# A fitted model's guesses for real and hypothetical materials (not calculations)

Crystal; Space group; Theory; Energy of formation [eV/atom]
Ba2Zn2SnAs4; C2/m; ML-r2SCAN+rVV10; -0.76